ML-HSE06 predicts that K2NaErF6 (Fm-3m) has an electronic polarizability α$_e$ of 9.2 Å³ per formula unit.
ML-r2SCAN predicts that SrLaRu2Si2 (P4mm) has a spectral reflectance R(λ) at 650 nm of 44.3 %.
ML-r2SCAN+rVV10 gives SnOs$_2$O$_5$ (P$\bar{4}$m2, No. 115) a cohesive energy per atom of 5.47 eV/atom.
ML-r2SCAN+rVV10 gives AgBiTe (C2/m, No. 12) an elastic stiffness C12 of 27 GPa.
ML-r2SCAN gives Nb$_4$As$_5$ (I4/m, No. 87) a vibrational free energy at 600 K of -137 meV per atom.
ML-r2SCAN gives Ni5Al6O14 (Cmmm) an energy of the next same-spin conduction band above the lowest conduction band of 0.02 eV.
ML-r2SCAN predicts that Sc$_2$InSnGe (Pmmn, No. 59) has an absorptance averaged over the solar spectrum in the opaque limit of 40.1 %.
ML-r2SCAN gives LaY$_3$Ti$_4$Zn$_8$Ge$_{16}$ (P4mm, No. 99) an RMS Fermi velocity of 4.99 ×10⁵ m/s.
ML-r2SCAN+U gives CaZnSc$_4$O$_8$ (Cm, No. 8) an elastic stiffness C13 of 105 GPa.
ML-r2SCAN predicts that Cu3Te2 (C2/c) has an elastic stiffness C12 of 41 GPa.
ML-r2SCAN predicts that Ba$_3$Y$_6$AlGa$_6$B$_2$ (Pmn2$_1$, No. 31) has an ε′(633 nm) of 1.0.
ML-r2SCAN gives ordered Zr$_{0.8}$Ti$_{0.2}$Ga (P4/mmm, No. 123) an elastic stiffness C13 of 92 GPa.